Surrogate-model predictions

Within ML-predicted r²SCAN+rVV10, hexagonal Pt2B(10-10) on top of trigonal ZrTe2(0001) is found to have a work of separation of 0.9 J/m².
cubic YMg(100) on top of tetragonal AgInSe2(103) was studied in ML-predicted r²SCAN+rVV10 (remark: this method failed a lab check: work of separation), where its work of separation equals 2.99 J/m².
cubic CaO(100) on top of tetragonal SnO2(100) was studied in ML-predicted r²SCAN+rVV10, where its work of separation equals 0.61 J/m².
monoclinic Ni3Sn4(20-1) on top of cubic CdS(110) was studied in ML-predicted r²SCAN+rVV10 (remark: this method failed a lab check: work of separation), where its work of separation equals 0.96 J/m².
Within ML-predicted r²SCAN+rVV10, orthorhombic Ni2Ge(001) on top of rhombohedral NaLuS2(10-14) (remark: this method failed a lab check: work of separation) is found to have a work of separation of 1.75 J/m².
hexagonal NbAu2(11-20) on top of cubic Laves phase ZrW2(100) was studied in ML-predicted r²SCAN+rVV10, where its work of separation equals 4.83 J/m².
Within ML-predicted r²SCAN+rVV10, hexagonal Zr5Al3C(10-10) on top of B1 KI(110) (remark: this method failed a lab check: work of separation) is found to have a work of separation of 0.46 J/m².
the CuAu(101)/PtCoO2(11−20) (delafossite structure) interface was studied in ML-predicted r²SCAN+rVV10 (remark: this method has passed no lab check, and failed one on pairs that react), where its work of separation equals 1.95 J/m².